Estimated by a model fitted to DFT

Within ML-r2SCAN+rVV10, a film of orthorhombic strontium pyroniobate (010) on cubic lithium bromide (100) is found to have a work of separation W_sep of 0.55 J/m².
P-3m1 CaMg2Bi2(0001) on F-43m InP(110) was studied in ML-r2SCAN+rVV10, where its work of separation W_sep equals 0.86 J/m².
a film of hexagonal NbAu2 (10-10) on cubic ZrRh3 (100) was studied in ML-r2SCAN+rVV10, where its work of separation W_sep equals 5.76 J/m².
the rock salt-type vanadium carbide (001)–CuPd (110) interface was studied in ML-r2SCAN+rVV10 (remark: this method has passed no lab check, and failed one on pairs that react), where its work of separation W_sep equals 2.68 J/m².
Within ML-r2SCAN+rVV10, a film of monoclinic CuAl (001) on tetragonal strontium disulfide (001) (remark: this method failed a lab check: work of separation) is found to have a work of separation W_sep of 1.97 J/m².
Fm-3m Co2MnSi(110) on Fm-3m ErSb(100) was studied in ML-r2SCAN+rVV10, where its work of separation W_sep equals 2.15 J/m².
a film of tungsten (100) [Im-3m] on tetragonal cobalt(II) fluoride (100) was studied in ML-r2SCAN+rVV10 (remark: this method failed a lab check: work of separation), where its work of separation W_sep equals 2.21 J/m².
a film of hexagonal titanium monoselenide (10-10) on rhombohedral RbTbSe2 (10-11) was studied in ML-r2SCAN+rVV10 (remark: this method failed a lab check: work of separation), where its work of separation W_sep equals 0.4 J/m².
Within ML-r2SCAN+rVV10, a film of tetragonal pentamolybdenum trisilicide (101) on hexagonal Ti3Se4 (10-10) is found to have a work of separation W_sep of 2.43 J/m².
Within ML-r2SCAN+rVV10, a film of trigonal Sb2Te (0001) on tungsten (100) [Im-3m] is found to have a work of separation W_sep of 2.77 J/m².
Within ML-r2SCAN+rVV10, a film of cubic Co2FeAl (100) on hexagonal magnesium (10-11) is found to have a work of separation W_sep of 3.19 J/m².
Within ML-r2SCAN+rVV10, a film of trigonal titanium diselenide (0001) on cubic MgAu (110) is found to have a work of separation W_sep of 1.01 J/m².
Within ML-r2SCAN+rVV10, the BaO-ended cubic perovskite-type barium stannate (001)–silver (111) interface (remark: this method failed a lab check: a work of adhesion's change between two substrates) is found to have a work of separation W_sep of 0.57 J/m².
Within ML-r2SCAN+rVV10, a film of tantalum nitride (11-20) [P-62m] on tetragonal barium hydride chloride (101) (remark: this method failed a lab check: work of separation) is found to have a work of separation W_sep of 0.58 J/m².
Fd-3m LuRh2(100) on P4/mmm FeNi(001) was studied in ML-r2SCAN+rVV10, where its work of separation W_sep equals 4.09 J/m².
a film of cubic yttrium antimonide (100) on hexagonal cadmium sulfide (11-20) was studied in ML-r2SCAN+rVV10 (remark: this method failed a lab check: work of separation), where its work of separation W_sep equals 0.62 J/m².
Within ML-r2SCAN+rVV10, a film of hexagonal tungsten carbide (10-10) on tetragonal lead titanate (100) (remark: this method failed a lab check: work of separation) is found to have a work of separation W_sep of 1.39 J/m².
Fm-3m Ir(111) on P63/mmc CaIn2P2(0001) was studied in ML-r2SCAN+rVV10 (remark: this method failed a lab check: work of separation), where its work of separation W_sep equals 2.89 J/m².
a film of cubic neodymium antimonide (100) on orthorhombic LaRh (010) was studied in ML-r2SCAN+rVV10, where its work of separation W_sep equals 1.12 J/m².
Pm-3m ScAl3(110) on F-43m AlAs(100) was studied in ML-r2SCAN+rVV10 (remark: this method failed a lab check: work of separation), where its work of separation W_sep equals 1.95 J/m².
Im-3m W(110) on Fm-3m NaI(100) was studied in ML-r2SCAN+rVV10 (remark: this method failed a lab check: work of separation), where its work of separation W_sep equals 0.49 J/m².
Within ML-r2SCAN+rVV10, a film of hexagonal PtSn (10-10) on tetragonal PdHg (110) is found to have a work of separation W_sep of 1.72 J/m².
Within ML-r2SCAN+rVV10, a film of cubic cobalt disilicide (111) on hexagonal Ta4AlC3 (0001) is found to have a work of separation W_sep of 4.38 J/m².
a film of cubic FeNi3 (111) on silica (101) [I-42d] was studied in ML-r2SCAN+rVV10 (remark: this method failed a lab check: work of separation), where its work of separation W_sep equals 2.15 J/m².